# ML estimates for possibly hypothetical materials (not first-principles results)

[ML-r²SCAN] monoclinic Sc5Ga6Ag2Pt8 [P2/m, monoclinic]: V/N = 16.9 Å³/atom
[ML-r²SCAN] monoclinic Sr4AuIn [C2/c, monoclinic]: V/N = 39.3 Å³/atom